Calculated results with some random noise added

monoclinic HfO2, 1NN complex of N at a site normally held by O with the Al-on-Hf substitution
functional: approximate HSE06
transition level above valence band (+3/+2): 1.31 eV

silicon, Au_Si-B_Si pair
functional: approximate HSE06
remark: at or just beyond a band edge in HSE06
energy of the +2/+1 transition above the valence band top: 0.01 eV

alpha-quartz SiO2 (space group P3221), F occupying one O site as a nearest neighbour of substitutional S on the O site
functional: approximate HSE06
energy released by the reaction F_O(-1) + S_O(0) → F_O–S_O(-1): 0.68 eV

HfZrO4 (space group Pc), vacant O site and the Sc-on-Hf substitution side by side, an ordered alloy
functional: approximate HSE06
complex binding energy with E_F at the conduction band's bottom: 0.21 eV

BN, Ag_int^+1, hexagonal
functional: approximate r2SCAN
migration barrier (within the (0 0 1) plane): 0.33 eV

wurtzite GaN, Ca on the Ga sublattice as a nearest neighbour of Cd occupying one Ga site
functional: approximate HSE06
binding energy (positive if they attract) (Ca_Ga(0) + Cd_Ga(0) → Ca_Ga–Cd_Ga(0)): 0.17 eV

zinc-blende InP (space group F-43m), Se atom occupying a P site next to a Sn_In substitution
functional: approximate HSE06
binding energy (positive if they attract) (Se_P(+1) + Sn_In(+1) + 2 e⁻ → Se_P–Sn_In(0)): 0.11 eV

4H-SiC, substitutional Mg on the Si site immediately neighbouring the N-on-C substitution
functional: approximate HSE06
binding energy (positive if they attract) (Fermi level at the conduction band's bottom): 1.96 eV

beta-Ga2O3, Zn_Ga-H_i pair
functional: approximate HSE06
position of the +1/0 level above the VBM: 0.22 eV

θ-Al2O3, Si(i) [0]
functional: approximate HSE06
migration barrier (along [0 1 0]): 0.1 eV

monoclinic ZrO2, nearest-neighbour pair of the Nb_Zr substitutional defect and a single Ge atom replacing Zr
functional: approximate HSE06
ε(+1/-1) above the valence band maximum: 3.71 eV

wurtzite AlN (space group P63mc), Ga substituting for Al in the first coordination shell of C occupying one N site
functional: approximate HSE06
binding energy (positive if they attract) (C_N(+1) + Ga_Al(0) → C_N–Ga_Al(+1)): 0.22 eV